Machine-learning estimates, not calculations

formula, symmetry, case, method, binding energy for Al_Hf(-1) + Fe_i(0) → Al_Hf–Fe_i(-1) [eV]
monoclinic HfO2, P21/c, complex of substitutional Al on the Hf site and an interstitial Fe atom at nearest-neighbour separation, ML-estimated HSE06, 0.66